| Compound | Space group | System | Method | Remark | Ionisation energy [eV] |
|---|---|---|---|---|---|
| Na6Ga2S3O3 | I-42d | (110) surface, from the bulk band edges | ML-HSE06 | - | 5.22 |
| KYMg2S4 | P-3m1 | (10-10) surface, from the bulk band edges | ML-HSE06 | - | 5.77 |
| BiCuO2 | P63/mmc | (0001) surface, from the bulk band edges | ML-HSE06 | - | 4.68 |
| NaLiSnO3 | C2/m | (10-1) surface, from the bulk band edges | ML-HSE06 | - | 6.71 |
| BiMgVO5 | P2_1/c | (10-2) surface, from the bulk band edges | ML-HSE06 | - | 8.05 |
| K4Pr4Cd4Se9S3 | R3m | (10-14) surface, from the bulk band edges | ML-HSE06 | 4f levels left out | 5.21 |
| CeZr3O8 | P-1 | (011) surface, from the bulk band edges | ML-r2SCAN | - | 6.62 |
| Ca4Zn3Cd2O9 | P1 | (2-11) surface, from the bulk band edges | ML-r2SCAN | - | 4.77 |
| Cs3SbO4 | Pmmn | (031) surface, from the bulk band edges | ML-r2SCAN | - | 4.20 |
| LiTaSeS | P6_3mc | (10-10) surface, from the bulk band edges | ML-HSE06 | - | 4.17 |
| HfAl4C4 | P2 | (110) surface, from the bulk band edges | ML-r2SCAN | - | 4.45 |
| La4Ni3MoO12 | P-1 | (010) surface, from the bulk band edges | ML-HSE06 | - | 6.17 |
| CsRb2GeF7 | P4/mbm | (101) surface, from the bulk band edges | ML-HSE06 | - | 7.66 |
| Li2MnO2 | Ibca | (011) surface, from the bulk band edges | ML-r2SCAN+U | - | 3.25 |
| K3Nb3O6(LaO3)2 | R-3m | (01-15) surface, from the bulk band edges | ML-r2SCAN | - | 5.76 |
| Li2V4O11 | C2 | (13-1) surface, from the bulk band edges | ML-r2SCAN | - | 8.31 |
| RbScS2 | R-3m | (0001) surface, from the bulk band edges | ML-r2SCAN+rVV10 | - | 1.72 |
| CaTiO3 | Pbcm | (120) surface, from the bulk band edges | ML-HSE06 | - | 7.47 |
| ZnWO3 | C2/m | (010) surface, from the bulk band edges | ML-HSE06 | - | 5.25 |
| Na2TlFeO4 | P2/m | (111) surface, from the bulk band edges | ML-HSE06 | - | 5.45 |
| AgLa2F12 | P-1 | (001) surface, from the bulk band edges | ML-HSE06 | - | 10.52 |
| YOBr | P4/nmm | (101) surface, from the bulk band edges | ML-r2SCAN | - | 6.88 |
| Sr(AsF6)F | P-1 | (011) surface, from the bulk band edges | ML-HSE06 | - | 10.69 |
| C10H8Se6V | P1 | (110) surface, from the bulk band edges | ML-HSE06 | - | 5.57 |
| GeSi8C9 | I-4m2 | (001) surface, from the bulk band edges | ML-r2SCAN | - | 5.59 |
| Ta3Be4NbO12 | P1 | (111) surface, from the bulk band edges | ML-r2SCAN | - | 4.06 |
| Na3Ca3IO8 | R-3m | (10-11) surface, from the bulk band edges | ML-HSE06 | - | 5.02 |
| AlNbO4 | P2/c | (11-1) surface, from the bulk band edges | ML-HSE06 | - | 8.54 |
| V9Bi6O23 | Cmcm | (101) surface, from the bulk band edges | ML-r2SCAN+U | - | 4.40 |
| SrCuFeO3 | Cmce | (100) surface, from the bulk band edges | ML-r2SCAN+U | - | 4.24 |
| Na2MnF6 | P63mc | (11-20) surface, from the bulk band edges | ML-r2SCAN+U | - | 9.60 |
| BaGe4O9 | Pca2_1 | (010) surface, from the bulk band edges | ML-HSE06 | - | 9.09 |